ML estimates.

Cu<sub>3</sub>Au(111)/zircon-structured ScPO<sub>4</sub>(100) by ML-r²SCAN+rVV10 (remark: this method failed a lab check) -> work of separation 0.61 J/m²
Cu(001)/TiSi<sub>2</sub>(111) (C49 type) by ML-r²SCAN+rVV10 (remark: this method failed a lab check) -> work of separation 2.85 J/m²
CoAl(110)/rock salt-structured NaCl(001) by ML-r²SCAN+rVV10 (remark: this method failed a lab check) -> work of separation 0.30 J/m²
Pb(111)/lithium niobate-structured LiNbO<sub>3</sub>(11−20) by ML-r²SCAN+rVV10 (remark: this method failed a lab check) -> work of separation 0.36 J/m²
CuPd(110)/FeSi-structured RhSi(001) by ML-r²SCAN+rVV10 (remark: this method failed a lab check) -> work of separation 3.34 J/m²
Ru(0001) on TiO2(110) (brookite structure) by ML-r²SCAN+rVV10 (remark: this method failed a lab check) -> work of separation 1.41 J/m²
Hf(0001)/scheelite-structured BaWO<sub>4</sub>(001) by ML-r²SCAN+rVV10 (remark: this method failed a lab check) -> work of separation 1.80 J/m²
RuAl(110) on Nb2C(01−11) (anti-CdI2 structure) by ML-r²SCAN+rVV10 (remark: this method failed a lab check) -> work of separation 4.10 J/m²
Be(0001) on Pt2Si(101) (ThH2 structure) by ML-r²SCAN+rVV10 (remark: this method failed a lab check) -> work of separation 2.85 J/m²
Sb(0001)/fluorite-structured SrF<sub>2</sub>(110) by ML-r²SCAN+rVV10 (remark: this method failed a lab check) -> work of separation 0.23 J/m²
Au(001)/thortveitite-structured Y<sub>2</sub>Si<sub>2</sub>O<sub>7</sub>(110) by ML-r²SCAN+rVV10 (remark: this method failed a lab check) -> work of separation 0.77 J/m²
Bi(0001)/Hf-terminated orthorhombic perovskite-structured SrHfO<sub>3</sub>(010) by ML-r²SCAN+rVV10 (remark: this method failed a lab check) -> work of separation 0.45 J/m²
RuAl(110)/MnP-structured PdSi(011) by ML-r²SCAN+rVV10 (remark: this method failed a lab check) -> work of separation 3.36 J/m²
La(111)/orthorhombic perovskite-structured NaTaO<sub>3</sub>(010) by ML-r²SCAN+rVV10 (remark: this method failed a lab check) -> work of separation 1.24 J/m²
Al(111)/Sr-terminated orthorhombic perovskite-structured SrZrO<sub>3</sub>(101) by ML-r²SCAN+rVV10 (remark: this method failed a lab check) -> work of separation 1.08 J/m²
Pb(001)/CrB-structured VB(111) by ML-r²SCAN+rVV10 (remark: this method failed a lab check) -> work of separation 1.69 J/m²
Pb(001)/Ta-terminated ε-Fe2N-structured Ta<sub>2</sub>N(10−11) by ML-r²SCAN+rVV10 (remark: this method failed a lab check) -> work of separation 2.65 J/m²
Zr(0001) on ScN(001) (rock salt structure) by ML-r²SCAN+rVV10 (remark: this method failed a lab check) -> work of separation 2.12 J/m²
Pd(111)/lithium niobate-structured LiNbO<sub>3</sub>(11−20) by ML-r²SCAN+rVV10 (remark: this method failed a lab check) -> work of separation 1.08 J/m²
Sb(0001)/Al-terminated 211 MAX-structured Ta<sub>2</sub>AlC(0001) by ML-r²SCAN+rVV10 (remark: this method failed a lab check) -> work of separation 1.04 J/m²
RuAl(110)/δ-MoN-structured MoN(10−11) by ML-r²SCAN+rVV10 (remark: this method failed a lab check) -> work of separation 3.81 J/m²
Al<sub>3</sub>Sc(111)/HfO<sub>2</sub>(100) (polar orthorhombic hafnia type) by ML-r²SCAN+rVV10 (remark: this method failed a lab check) -> work of separation 1.43 J/m²
Ca(111)/orthorhombic perovskite-structured LaScO<sub>3</sub>(001) by ML-r²SCAN+rVV10 (remark: this method failed a lab check) -> work of separation 1.23 J/m²
Co(0001)/Mo-terminated A15-structured Mo<sub>3</sub>Si(110) by ML-r²SCAN+rVV10 (remark: this method failed a lab check) -> work of separation 4.43 J/m²
Ba(110)/TaN-terminated TaN(0001) (ε-TaN type) by ML-r²SCAN+rVV10 (remark: this method failed a lab check) -> work of separation 2.37 J/m²
Sr(001)/fluorite-structured PbF<sub>2</sub>(111) by ML-r²SCAN+rVV10 (remark: this method failed a lab check) -> work of separation 1.53 J/m²
Pt(001) on MgO(110) (rock salt structure) by ML-r²SCAN+rVV10 (remark: this method failed a lab check) -> work of separation 2.10 J/m²
Bi(0001) on Sb2O3(100) (valentinite structure) by ML-r²SCAN+rVV10 (remark: this method failed a lab check) -> work of separation 0.19 J/m²
Re(0001) on B-ended ScB2(11−21) (aluminium diboride structure) by ML-r²SCAN+rVV10 (remark: this method failed a lab check) -> work of separation 5.08 J/m²
Cu(001)/Sr-terminated orthorhombic perovskite-structured SrHfO<sub>3</sub>(010) by ML-r²SCAN+rVV10 (remark: this method failed a lab check) -> work of separation 0.99 J/m²
Tl(0001)/olivine-structured BeAl<sub>2</sub>O<sub>4</sub>(100) by ML-r²SCAN+rVV10 (remark: this method failed a lab check) -> work of separation 0.95 J/m²
Mo(110)/TaN(10−10) (tungsten carbide type) by ML-r²SCAN+rVV10 (remark: this method failed a lab check) -> work of separation 3.65 J/m²